Values estimated by a neural network for materials that may not exist:

- rhombohedral Be4CuIr2 (R-3m, rhombohedral), (Cu_Ir + Ir_Cu) defect complex, charge: 0: ML-r2SCAN meta-GGA energy to exchange two nearby atoms 0.06 eV
- NaTaTeO6 (Imm2), Ta and Te on each other's sites, charge: 0: ML-r2SCAN meta-GGA energy to exchange two nearby atoms 0.53 eV
- triclinic SnLu2O5 (P-1, triclinic), (Lu_Sn + Sn_Lu) defect complex, charge: 0: ML-r2SCAN meta-GGA energy to exchange two nearby atoms 1.31 eV
- La3CrCu4Ni2 (Fd-3m), Ni and Cr on each other's sites, charge: 0: ML-r2SCAN meta-GGA energy to exchange two nearby atoms 0.22 eV
- Fe3Zn (P63/mmc), Zn and Fe on each other's sites, charge: 0: ML-r2SCAN meta-GGA energy to exchange two nearby atoms 0.14 eV
- Al4CuHo2 (R-3m, no. 166), Cu–Ho antisite pair, charge: 0: ML-r2SCAN meta-GGA energy to exchange two nearby atoms 2.81 eV
- monoclinic ordered NiGe0.75Si0.25 (P2_1/m, monoclinic), (Ge_Si + Si_Ge) defect complex, charge: 0: ML-r2SCAN meta-GGA energy to exchange two nearby atoms 0.02 eV
- La3In2Ge (P-3m1), In and La on each other's sites, charge: 0: ML-r2SCAN meta-GGA energy to exchange two nearby atoms 1.41 eV
- cubic Pb16Cu7Zr6 (Fm-3m, cubic), (Cu_Pb + Pb_Cu) defect complex, charge: 0: ML-r2SCAN meta-GGA energy to exchange two nearby atoms 1.01 eV
- cubic PdFe3 (Fm-3m, cubic), (Pd_Fe + Fe_Pd) defect complex, charge: 0: ML-r2SCAN meta-GGA energy to exchange two nearby atoms 0.05 eV
- trigonal SrCaGe2P2Ir4 (P-3m1, trigonal), (Ge_Ir + Ir_Ge) defect complex, charge: 0: ML-r2SCAN meta-GGA energy to exchange two nearby atoms 2.41 eV
- monoclinic MoNiO4 (P2/c, monoclinic), (Mo_Ni + Ni_Mo) defect complex, charge: 0: ML-r2SCAN meta-GGA energy to exchange two nearby atoms 3.66 eV
- cubic ordered Mg0.5Zn0.5Cu2 (F-43m, cubic), (Mg_Cu + Cu_Mg) defect complex, charge: 0: ML-r2SCAN meta-GGA energy to exchange two nearby atoms 0.93 eV
- SrTlAlSe4 (P4/nbm), Al and Tl on each other's sites, charge: 0: ML-r2SCAN+rVV10 energy to exchange two nearby atoms 0.77 eV
- orthorhombic GaV6Ti (Amm2, orthorhombic), (Ti_Ga + Ga_Ti) defect complex, charge: 0: ML-r2SCAN meta-GGA energy to exchange two nearby atoms 0.35 eV
- SiGe (F-43m), Ge and Si on each other's sites, charge: 0: ML-r2SCAN meta-GGA energy to exchange two nearby atoms -0.02 eV